Values estimated by a neural network for materials that may not exist.

With ML-r2SCAN meta-GGA, we obtain for YScP$_2$ in P321 a mean linear thermal expansion at 300 K of 10 ppm/K. Calculations on Zr$_3$Nb$_8$In$_4$C$_{13}$ in Pmm2 with ML-r2SCAN meta-GGA yield a mean linear thermal expansion at 300 K of 7 ppm/K. Calculations on InFeSbPO$_8$ in P4mm with ML-r²SCAN, quasi-harmonic to first order yield a mean linear thermal expansion at 300 K by r2SCAN of 4 10⁻⁶/K. Calculations on Ni$_2$Zn$_3$Mg in Fd$\bar{3}$m with ML-r2SCAN meta-GGA yield a mean linear thermal expansion at 300 K of 15 ppm/K.